Formula  Method  Remark  Hole barrier from the first layer into the second [eV]
La0.5Y0.5ScO3/LaScO3 interface (substrate: SrZr0.5Hf0.5O3(001))  an ML model of a dielectric-dependent hybrid + spin-orbit coupling  this method failed a lab check  0.01
Sr0.5Pb0.5SnO3/CaHfO3 on Sr0.5Pb0.5SnO3(001)  an ML model of a dielectric-dependent hybrid + spin-orbit coupling  this method failed a lab check  0.82
KTaO3/PbHf0.5Sn0.5O3 interface (substrate: LaInO3(001))  an ML model of a dielectric-dependent hybrid + spin-orbit coupling  this method failed a lab check  -0.56
SrTiO3/Sr0.5Pb0.5ZrO3 interface (substrate: BaSn0.5Ti0.5O3(001))  an ML model of a dielectric-dependent hybrid + spin-orbit coupling  this method failed a lab check  -0.54
YScO3/PbHfO3 interface (substrate: SrZrO3(001))  an ML model of a dielectric-dependent hybrid + spin-orbit coupling  this method failed a lab check  -0.69
Ca0.5Pb0.5Zr0.5Ge0.5O3/LaScO3 interface (substrate: SrTiO3(001))  an ML model of a dielectric-dependent hybrid + spin-orbit coupling  this method failed a lab check  1.03
KNb0.5Sb0.5O3/KTaO3 interface (substrate: CaTi0.75Ge0.25O3(001))  an ML model of a dielectric-dependent hybrid + spin-orbit coupling  this method failed a lab check  -0.30
KNb0.5Sb0.5O3/Y0.5Bi0.5Al0.25Sc0.75O3 interface (substrate: PbZrO3(001))  an ML model of a dielectric-dependent hybrid + spin-orbit coupling  this method failed a lab check  -0.77
β-Al0.75In0.5Ga0.75O3/β-Al1.25In0.25Ga0.5O3 interface (substrate: β-Al0.25In0.25Ga1.5O3(010))  an ML model of a dielectric-dependent hybrid + spin-orbit coupling  this method failed a lab check  0.16
Ba0.5Sr0.5TiO3/PbSnO3 on Ba0.5Pb0.5ZrO3(001)  an ML model of a dielectric-dependent hybrid + spin-orbit coupling  this method failed a lab check  0.03
YAl0.25In0.75O3/KTa0.5Sb0.5O3 interface (substrate: SrTiO3(001))  an ML model of a dielectric-dependent hybrid + spin-orbit coupling  this method failed a lab check  0.66
β-Al1.25In0.5Ga0.25O3/β-Al0.75In0.25GaO3 interface (substrate: β-Al0.5Ga1.5O3(001))  an ML model of a dielectric-dependent hybrid + spin-orbit coupling  this method failed a lab check  -0.04
β-Al0.25In0.25Ga1.5O3/β-AlIn0.25Ga0.75O3 on β-Al0.5Ga1.5O3(001)  an ML model of a dielectric-dependent hybrid + spin-orbit coupling  this method failed a lab check  0.16
β-Al0.5In0.5GaO3/β-Al0.75Ga1.25O3 on β-Al0.75In0.25GaO3(010)  an ML model of a dielectric-dependent hybrid + spin-orbit coupling  this method failed a lab check  0.20
β-Al0.5In0.25Ga1.25O3/β-Al1.5Ga0.5O3 interface (substrate: β-Al0.75In0.25GaO3(001))  an ML model of a dielectric-dependent hybrid + spin-orbit coupling  this method failed a lab check  0.36
β-AlGaO3/β-AlIn0.5Ga0.5O3 interface (substrate: β-Al0.75In0.25GaO3(001))  an ML model of a dielectric-dependent hybrid + spin-orbit coupling  this method failed a lab check  -0.18